A fitted model's guesses for known or invented materials (not calculations)

Calculations on CeHfZr4N8(10-1) (P1) with ML-r²SCAN yield an IP of 4.17 eV.